# Estimates from a network trained on simulations for possibly hypothetical materials

According to ML-HSE06, Cs3Ca3GaP4 (P63mc) has an electronic permittivity of 5.70. At the ML-r²SCAN and r²SCAN+rVV10 level, SnSr4GeS8 (P21/m, no. 11) shows an electronic permittivity of 4.95.